Estimated by a model fitted to DFT

TiN (Fm-3m), Ga migration by the vacancy mechanism, rock-salt, on N's site, paired with a vacancy of N
functional: surrogate r²SCAN
migration barrier: 3.57 eV

rutile germanium dioxide, C_i diffusion, net charge 0
functional: ML-r²SCAN
migration barrier: 1.79 eV